Machine-learning estimates, not calculations

| Formula | Theory | Remark | Work of separation [J/m²] |
|---|---|---|---|
| orthorhombic PtSi(100)/cubic Cu2O(111) | ML-r2SCAN+rVV10 | this method failed a lab check: work of separation | 2.15 |
| orthorhombic ZnSiN2(010)/orthorhombic LiC(011) | ML-r2SCAN+rVV10 | - | 1.76 |
| Pm-3m LaPd3(100) on Fm-3m Au(111) | ML-r2SCAN+rVV10 | - | 2.67 |
| Fd-3m ZrW2(100) on P6/mmm NbB2(11-20) | ML-r2SCAN+rVV10 | - | 5.28 |
| orthorhombic PdGe(011)/hexagonal SrPd5(10-10) | ML-r2SCAN+rVV10 | - | 3.38 |
| Pm-3m ScPd3(100) on P6322 Ni3N(0001) | ML-r2SCAN+rVV10 | - | 3.98 |
| hexagonal AuSn(10-10)/cubic HoRh(111) | ML-r2SCAN+rVV10 | - | 2.79 |
| cubic VN(100)/cubic ScSb(100) | ML-r2SCAN+rVV10 | - | 1.2 |
| tetragonal Co2B(211)/cubic Mo(110) | ML-r2SCAN+rVV10 | - | 5.18 |
| hexagonal Zr2InN(0001)/trigonal PtSe2(0001) | ML-r2SCAN+rVV10 | - | 2.47 |
| cubic RbGeI3(100)/cubic PbS(100) | ML-r2SCAN+rVV10 | - | 0.26 |
| hexagonal NbSi2(10-10)/orthorhombic Nb3B4(001) | ML-r2SCAN+rVV10 | - | 4.14 |